crystal; functional; remark; conduction band offset (insulator relative to the semiconductor) [eV]
Hf0.5Al0.5O1.27N0.32/4H-SiC insulator-semiconductor interface; ML-r2SCAN with hybrid band edges; "a learned potential made the glass; this method failed a lab check"; 0.63
AlNdO3/InGaAs2 insulator-semiconductor interface; ML-r2SCAN with hybrid band edges; "a learned potential made the glass; this method failed a lab check; 4f levels left out"; 2.92
Zr0.6Hf0.4O1.22N0.52/4H-SiC insulator-semiconductor interface; ML-r2SCAN with hybrid band edges; "a learned potential made the glass; this method failed a lab check"; -0.20
Hf2Sm2O7/4H-SiC insulator-semiconductor interface; ML-r2SCAN with hybrid band edges; "a learned potential made the glass; this method failed a lab check; 4f levels left out"; 0.39
Pr0.6Sc0.4O1.5/Si insulator-semiconductor interface; ML-r2SCAN with hybrid band edges; "a learned potential made the glass; this method failed a lab check; 4f levels left out"; 1.75
amorphous La1O1.09N0.27 on SiGe3; ML-r2SCAN with hybrid band edges; "a learned potential made the glass; this method failed a lab check"; 1.47
amorphous Zn0.9Al0.1O1.05 on monolayer WS2; ML-r2SCAN with hybrid band edges; "a learned potential made the glass; this method failed a lab check"; 0.33
amorphous Y0.8Zr0.2O1.6 on InGaAs2; ML-r2SCAN with hybrid band edges; "a learned potential made the glass; this method failed a lab check"; 2.63
Zr0.7Er0.3O1.85/GaN insulator-semiconductor interface; ML-r2SCAN with hybrid band edges; "a learned potential made the glass; this method failed a lab check; 4f levels left out"; 1.41
Ti0.8Sc0.2O1.9/single-layer MoS2 insulator-semiconductor interface; ML-r2SCAN with hybrid band edges; "a learned potential made the glass; this method failed a lab check"; 0.70
B2Hf2O7/3C-SiC insulator-semiconductor interface; ML-r2SCAN with hybrid band edges; "a learned potential made the glass; this method failed a lab check"; 2.80
Ta0.9B0.1O2.4/single-layer WS2 insulator-semiconductor interface; ML-r2SCAN with hybrid band edges; "a learned potential made the glass; this method failed a lab check"; 0.64
Si0.8Pr0.2O1.9/4H-SiC insulator-semiconductor interface; ML-r2SCAN with hybrid band edges; "a learned potential made the glass; this method failed a lab check; 4f levels left out"; 2.42
AlPO4/single-layer MoSe2 insulator-semiconductor interface; ML-r2SCAN with hybrid band edges; "a learned potential made the glass; this method failed a lab check"; 2.33
Ho0.9Hf0.1O1.13N0.28/GaN insulator-semiconductor interface; ML-r2SCAN with hybrid band edges; "a learned potential made the glass; this method failed a lab check; 4f levels left out"; 1.14
La2O3/single-layer WSe2 insulator-semiconductor interface; ML-r2SCAN with hybrid band edges; "a learned potential made the glass; this method failed a lab check"; 3.08